Surrogate-model predictions for materials that may not exist (not calculations):

With ML-r2SCAN, we obtain for La4AlInGa2 (P4/mmm, #123) an ε2^inter(1.5 eV) of 37.8.
With ML-r2SCAN, we obtain for Hf3Nb4Zn8Mo (P4mm, #99) an ε2^inter(1.5 eV) of 27.8.
With ML-r2SCAN, we obtain for Y8AuSe4Te3 (R-3m) an ε2^inter(1.5 eV) of 10.8.
Calculations on SrPt2Te4 (C2/m) with ML-r2SCAN yield an ε2^inter(1.5 eV) of 18.0.
With ML-r2SCAN, we obtain for La2Y3Mg5Cu6Ru (Fmmm, #69) an ε2^inter(1.5 eV) of 22.4.
Calculations on SrYPd2In4 (Amm2) with ML-r2SCAN yield an ε2^inter(1.5 eV) of 21.4.
Calculations on Y3Au4In2 (C2/m, #12) with ML-r2SCAN yield an ε2^inter(1.5 eV) of 20.6.
With ML-r2SCAN, we obtain for ZrGa2 (Imma) an ε2^inter(1.5 eV) of 26.2.
Calculations on Ba2Ti3Sb4 (Ibam, #72) with ML-r2SCAN yield an ε2^inter(1.5 eV) of 10.6.
With ML-r2SCAN, we obtain for Tb2AuGe6B4 (R-3m, #166) an ε2^inter(1.5 eV) of 19.9.
Calculations on Zr2Ni3ZnAl2 (P3m1) with ML-r2SCAN yield an ε2^inter(1.5 eV) of 15.6.
Calculations on ZrPd2Au8 (C2/m) with ML-r2SCAN yield an ε2^inter(1.5 eV) of 29.8.
Calculations on Pt7Ga (Fm-3m) with ML-r2SCAN yield an ε2^inter(1.5 eV) of 29.7.
With ML-r2SCAN, we obtain for TeNiAs (Pnma, #62) an ε2^inter(1.5 eV) of 26.8.
Calculations on SrMgZnSn2 (P4/nmm, #129) with ML-r2SCAN yield an ε2^inter(1.5 eV) of 10.9.
Calculations on SrZnBi2 (Pnma, #62) with ML-r2SCAN+rVV10 yield an ε2^inter(1.5 eV) of 13.8.
With ML-r2SCAN, we obtain for Nb16B7IrO8 (Pc) an ε2^inter(1.5 eV) of 28.3.
With ML-r2SCAN, we obtain for Lu2Zr12Mn3Zn5Ru11 (I4mm) an ε2^inter(1.5 eV) of 29.1.
With ML-r2SCAN, we obtain for Na3Cd4F12 (Im-3m, #229) an ε2^inter(1.5 eV) of 0.204.
With ML-r2SCAN, we obtain for Ba5Sr2Mg6Pt5 (R3m, #160) an ε2^inter(1.5 eV) of 18.6.
Calculations on CaAu5Sn2 (Immm) with ML-r2SCAN yield an ε2^inter(1.5 eV) of 25.7.
With ML-r2SCAN, we obtain for HfMnPd2 (Fm-3m, #225) an ε2^inter(1.5 eV) of 11.1.
Calculations on SrSn3Si2 (C2/m, #12) with ML-r2SCAN yield an ε2^inter(1.5 eV) of 25.9.
With ML-r2SCAN, we obtain for ScZrMn4 (F-43m, #216) an ε2^inter(1.5 eV) of 30.0.